{"formula": "junction between LaAl0.75Y0.25O3 and YScO3, coherently strained to (001)-oriented Ba0.5Pb0.5Hf0.25Sn0.75O3", "xc": "an ML model of a dielectric-dependent hybrid with spin–orbit coupling", "remark": "this method failed a lab check", "barrier height for electrons going from LaAl0.75Y0.25O3 to YScO3 [eV]": 0.16}